Estimated by a model fitted to DFT

We ran ML-predicted HSE06 hybrid DFT on the Se_O-Sc_Hf associate in monoclinic hafnia (P21/c) (remark: shallow levels aren't counted) and found that its (3+/+) thermodynamic transition level below the conduction band edge is 4.21 eV.
When Si on O's site next to interstitial H in rutile SnO2 (P42/mnm) is calculated with ML-estimated HSE06 hybrid DFT (remark: shallow levels aren't counted), the (+/0) thermodynamic transition level below the conduction band edge is 0.78 eV.